1. ZrIr2/β-Ga2O3(001) Schottky junction: ML-r2SCAN with HSE06 band edges (remark: this method failed a lab check) barrier height ΦBn 0.1 eV
2. Sr3Te2Se (P-3m1), at 300 K: ML-r2SCAN+rVV10 isotopically pure κph 7 W/mK
3. SrTaF7 (P21/m), S on F's site: ML-HSE06 hybrid DFT (remark: further charges may be stable) acceptor ionization energy (0/-1) 4.9 eV
4. Ti5P3O (R3m, rhombohedral): ML-r2SCAN+rVV10 estimated electronic band gap 0.0 eV
5. Ni2AsTe2 homobilayer: ML-r2SCAN+rVV10 (remark: this method failed a lab check) separation energy per unit area 0.38 J/m^2
6. LaAl(BO3)2 (010) surface (C2/c, monoclinic): ML-r2SCAN meta-GGA specific surface energy 0.9 J/m^2
7. Na(110) coating on La2SiO5(−101): ML-r2SCAN+rVV10 with HSE06 band edges barrier height ΦBn 1.5 eV
8. interface of Al0.625Ga0.375Sb with In0.625Al0.375As0.75Sb0.25, coherently strained to (001)-oriented GaSb: ML-HSE06 + SOC (remark: this method failed a lab check) conduction band discontinuity ΔEc (positive if higher in In0.625Al0.375As0.75Sb0.25) -0.9 eV
9. Rb2U(PO4)2 (P-3, trigonal): ML-r2SCAN+U compression modulus 45 GPa
10. SrRbF6 (P-1): ML-r2SCAN and HSE06 static k value 10
11. In(101)/1L-InSe contact: ML-r2SCAN+rVV10 with HSE06 band edges (remark: this method failed a lab check) barrier height ΦBn 0.1 eV
12. YPd2Sn3 (21-31) surface (P6/mmm, hexagonal): ML-r2SCAN meta-GGA work function φ 4.2 eV
13. wurtzite-derived Zn3WN4, interstitial Zn (Zn_i) diffusion, ion charge: 2, path: the easiest: ML-HSE06 on a learned potential's paths Em 0.3 eV
14. Sc6Ir2Ga (010) surface (Immm, orthorhombic): ML-r2SCAN meta-GGA work function φ 3.0 eV
15. GaTe homobilayer: ML-r2SCAN+rVV10 (remark: this method failed a lab check) separation energy per unit area 0.23 J/m^2
16. Ca2Ho2Zr4GaSi5 (C2/m, monoclinic): ML-r2SCAN meta-GGA G 59 GPa